Estimated by a model fitted to DFT

Compound & Functional & Remark & Result \\
\hline
orthorhombic LaRh(010)/tetragonal InGaSb2(001) [zincblende (100)] interface & ML-estimated r2SCAN+rVV10 & this method failed a lab check: work of separation & separation work 1.62 J/m² \\
orthorhombic CuTe(001)/orthorhombic IrSi(011) interface & ML-estimated r2SCAN+rVV10 & - & separation work 0.66 J/m² \\
Pm-3m VRh3(100) on R-3m NaInSe2(10-11) & ML-estimated r2SCAN+rVV10 & this method failed a lab check: work of separation & separation work 2.36 J/m² \\
orthorhombic Pt2Ge3(100)/orthorhombic MoO3(100) interface & ML-estimated r2SCAN+rVV10 & this method failed a lab check: work of separation & separation work 0.76 J/m² \\
CaCu5-type ThIr5(0001)/orthorhombic perovskite NdGaO3(110) interface & ML-estimated r2SCAN+rVV10 & this method failed a lab check: work of separation & separation work 2.21 J/m² \\
hexagonal Zr(10-10)/tetragonal NbAs(001) interface & ML-estimated r2SCAN+rVV10 & - & separation work 4.32 J/m² \\
anti-ThCr2Si2-type La2BiO2(103)/cubic Yb(111) interface & ML-estimated r2SCAN+rVV10 & - & separation work 1.37 J/m² \\
hexagonal MnBi(10-10)/hexagonal BaAgP(10-12) interface & ML-estimated r2SCAN+rVV10 & this method failed a lab check: work of separation & separation work 1.08 J/m² \\
cubic TiN(100)/hexagonal Cd(10-11) interface & ML-estimated r2SCAN+rVV10 & - & separation work 0.98 J/m² \\
cubic SrTl(111)/cubic V3Sn(100) interface & ML-estimated r2SCAN+rVV10 & - & separation work 1.88 J/m² \\
P63/mcm Sc5Ge3(0001) on P63mc ZnS(0001)A & ML-estimated r2SCAN+rVV10 & this method failed a lab check: work of separation & separation work 2.22 J/m² \\
Fm-3m MgO(100) on Fm-3m NaI(100) & ML-estimated r2SCAN+rVV10 & - & separation work 0.26 J/m² \\
P213 RuGe(110) on R-3c GaF3(10-14) & ML-estimated r2SCAN+rVV10 & - & separation work 0.74 J/m² \\
cubic C(100)/rhombohedral AlF3(01-12) interface & ML-estimated r2SCAN+rVV10 & - & separation work 0.43 J/m² \\
I4/mmm In(001) on Fm-3m TaC(100) & ML-estimated r2SCAN+rVV10 & - & separation work 1.13 J/m² \\
hexagonal TaSi2(10-11)/cubic HfW2(111) interface & ML-estimated r2SCAN+rVV10 & - & separation work 4.8 J/m² \\
film of Ag(001) on NiGe(011) (MnP type) & ML-estimated r2SCAN+rVV10 & this method has passed no lab check, and failed one on pairs that react & ideal work of separation (W_sep) 1.96 J/m² \\
Ibam V6Si5(110) on I4/mmm HfH2(101) & ML-estimated r2SCAN+rVV10 & - & separation work 2.94 J/m² \\
B1 NdTe(100)/monoclinic NdS2(100) interface & ML-estimated r2SCAN+rVV10 & this method failed a lab check: work of separation & separation work 0.85 J/m² \\
hexagonal Hf(0001)/tetragonal Hf2Ge(112) interface & ML-estimated r2SCAN+rVV10 & - & separation work 4.19 J/m² \\
Au(001) on ZnWO4(010) (wolframite structure) & ML-estimated r2SCAN+rVV10 & this method failed a lab check: a work of adhesion's change between two substrates & ideal work of separation (W_sep) 0.61 J/m² \\
face-centered cubic Al(111)/hexagonal Zr(10-11) interface & ML-estimated r2SCAN+rVV10 & - & separation work 3.17 J/m² \\
orthorhombic Ba3P4(100)/L-Mg2NF(001) interface & ML-estimated r2SCAN+rVV10 & - & separation work 0.78 J/m² \\
hexagonal Zr3Al3C5(0001)/trigonal IrGe4(10-11) interface & ML-estimated r2SCAN+rVV10 & - & separation work 2.1 J/m² \\